Estimates for ideal, clean interfaces

Q: What does estimated r2SCAN+rVV10 give for the interface between Au (111) and PdSi (011) (MnP type) (remark: this method has passed no lab check, and failed one on pairs that react)?
A: The interface separation energy is 2.41 J m-2.

Task: estimate the estimated r2SCAN+rVV10 result for TaAs₂ (201̄) grown on Ir₂P (110).
Answer: work of separation per unit area 2.51 J m-2